LaMg10Zn5Ni3Pd2 (P-1) by ML-PBEsol + spin-orbit coupling → electrical resistivity at 300 K 30.6 micro-ohm cm
AcAuGe (P63mc) by ML-r²SCAN → electrical resistivity at 300 K 90 micro-ohm cm
NbAl4Fe6Sb4Rh (P4/mmm) by ML-GGA-PBEsol → electrical resistivity at 300 K 50 micro-ohm cm
tantalum nitride (Ta6N5) (C2/m) by ML-r²SCAN → electrical resistivity at 300 K 55 micro-ohm cm
La-Ru-Ga compound La4RuGa (C2/c) by ML-r²SCAN → electrical resistivity at 300 K 227 micro-ohm cm
LaBIr2PdAu3 (P-3m1) by ML-r²SCAN → electrical resistivity at 300 K 23.9 micro-ohm cm
yttrium zinc germanide (YZn4Ge2) (C222) by ML-r²SCAN → electrical resistivity at 300 K 24.5 micro-ohm cm
hafnium chromium germanide (Hf2Cr4Ge5) (Ibam) by ML-GGA-PBEsol → electrical resistivity at 300 K 180 micro-ohm cm
Hf-Pt-Sn compound HfPt6Sn (P4/mmm) by ML-PBEsol + spin-orbit coupling → electrical resistivity at 300 K 28.1 micro-ohm cm
Sc3AlIn4Pd20 (Pmm2) by ML-r²SCAN → electrical resistivity at 300 K 16.3 micro-ohm cm
gallium vanadium selenide (Ga3VSe4) (I-42m) by ML-r²SCAN → electrical resistivity at 300 K 122 micro-ohm cm
calcium titanium nitride (Ca2TiN2) (P-3m1) by ML-r²SCAN → electrical resistivity at 300 K 15.6 micro-ohm cm
Sr-Pd-Al compound SrPdAl5 (P4/mmm) by ML-r²SCAN → electrical resistivity at 300 K 13.6 micro-ohm cm
hafnium molybdenum phosphide (HfMoP) (Cmcm) by ML-r²SCAN → electrical resistivity at 300 K 28.2 micro-ohm cm
ScB3C3 (R-3c) by ML-r²SCAN → electrical resistivity at 300 K 42.3 micro-ohm cm
Ba-Ir-Mg compound BaIrMg2 (Cmcm) by ML-r²SCAN → electrical resistivity at 300 K 36.7 micro-ohm cm
scandium vanadium carbide (Sc2V2C3) (C2/m) by ML-r²SCAN → electrical resistivity at 300 K 35.8 micro-ohm cm
La21Th3Mg7CuC8 (Pm-3m) by ML-r²SCAN → electrical resistivity at 300 K 177 micro-ohm cm
Ca-Ac-Gd-Al compound Ca3AcGd2Al12 (Pbcm) by ML-r²SCAN → electrical resistivity at 300 K 53 micro-ohm cm
La-Au compound LaAu2 (I4/mmm) by ML-PBEsol + spin-orbit coupling → electrical resistivity at 300 K 17.9 micro-ohm cm
Cr-Ir-Ag compound CrIr2Ag (P6_3/mmc) by ML-GGA-PBEsol → electrical resistivity at 300 K 22.5 micro-ohm cm
Tc-Pd-Be compound TcPd3Be4 (Im-3m) by ML-r²SCAN → electrical resistivity at 300 K 8.4 micro-ohm cm
Ni-Ru-Zn compound Ni5RuZn6 (Cmmm) by ML-PBEsol + spin-orbit coupling → electrical resistivity at 300 K 9.2 micro-ohm cm
yttrium hafnium sulfide (Y3HfS4) (C2/m) by ML-r²SCAN → electrical resistivity at 300 K 42.2 micro-ohm cm